Surrogate-model predictions

Compound & Symmetry & System & Method & Result \\
\hline
InGaZnO4 & P2/m & substitutional Ga on the Zn site directly beside the Ti_Zn substitutional defect, an ordered alloy & ML-HSE06 & energy released by the reaction Ga_Zn(+1) + Ti_Zn(+2) → Ga_Zn–Ti_Zn(+3) -0.66 eV \\
3C-SiC & - & Ag on C's site next to Cu on C's site & ML-estimated HSE06 & binding energy of the pair in charge state -1 1.83 eV \\